Estimates, from a fitted model

For each compound: ML-estimated band gap energy [eV]; ML-estimated highest zone-center phonon frequency [THz]
Ba0.5Pb1.5EuCl7: 3.2 8.5
ScBi2IO4: 2.1 17
SbAsSSe2: 1.4 9.1
CdTe0.9S0.1: 1.4 7.1
TaCu2.96Ag0.04S4: 2.8 12
Fe0.75Ni0.25S2: 0.59 14
Ge2MnSr3: 0.50 6.9
SrHgSnS3.4Te0.6: 2.2 11
KLu(SeO3)2: 5.0 25
SbCoF8: 3.2 21
O2ZnSe6: 2.1 19
BaIr2F8: 2.7 18
monoclinic La2InBrO4 (No. 12): 3.9 18
AgBi2Br7: 2.3 5.4
Ba3PdBr8: 2.2 6.5
monoclinic PB3O6 (No. 5): 6.8 49
Sb1.85F0.15Te3: 0.35 5.3
EuAs0.92P0.08O4: 3.3 27
CsFeZnSe3: 1.2 8.5
orthorhombic SrCoGeS4 (No. 40): 2.1 13
GeBi2Se3.68Te0.32: 0.46 6.0
K2SiS3: 3.7 18
Gd6Mn3Ni3As2O23: 2.1 22
KNa5(PSe4)2: 2.6 13